Machine-learning estimates, not calculations

[ML-predicted r2SCAN+rVV10] tetragonal YSi2 (101) on a cubic CdTe (110) substrate (remark: this method failed a lab check: work of separation): work of separation = 1.06 J/m²
[ML-predicted r2SCAN+rVV10] tetragonal ZrSiSe (001) on a cubic LuMg (110) substrate: work of separation = 1.64 J/m²
[ML-predicted r2SCAN+rVV10] bcc Ta (100) on an orthorhombic LaOS (111) substrate (remark: this method failed a lab check: work of separation): work of separation = 2.88 J/m²
[ML-predicted r2SCAN+rVV10] hexagonal Ni3N (10-11) on a hexagonal MoSe2 (0001) substrate (remark: this method failed a lab check: work of separation): work of separation = 1.53 J/m²
[ML-predicted r2SCAN+rVV10] rhombohedral AlF3 (10-11) on a palmierite-type Sr3V2O8 (0001) substrate: work of separation = 0.45 J/m²
[ML-predicted r2SCAN+rVV10] Ga2O3 (11−20) (corundum type) with a Na (110) overlayer (remark: this method failed a lab check: a work of adhesion's change between two substrates): work of separation = 1.3 J/m²
[ML-predicted r2SCAN+rVV10] Al-ended 211 MAX-type Nb2AlC (0001) with a Ni (001) overlayer (remark: this method has passed no lab check, and failed one on pairs that react): work of separation = 4.67 J/m²
[ML-predicted r2SCAN+rVV10] P42/mnm RuO2(100) on Fd-3m Si(110) (remark: this method failed a lab check: work of separation): work of separation = 3.81 J/m²
[ML-predicted r2SCAN+rVV10] tetragonal TiAl (101) on an orthorhombic RuSb2 (101) substrate (remark: this method failed a lab check: work of separation): work of separation = 2.73 J/m²
[ML-predicted r2SCAN+rVV10] I4/mmm WSi2(101) on P-6m2 MoP(0001): work of separation = 4.8 J/m²
[ML-predicted r2SCAN+rVV10] P-3m1 PdTe2(0001) on Ccce AuSn4(110): work of separation = 0.63 J/m²
[ML-predicted r2SCAN+rVV10] I41/amd WB(001) on P3121 IrGe4(10-10): work of separation = 2.64 J/m²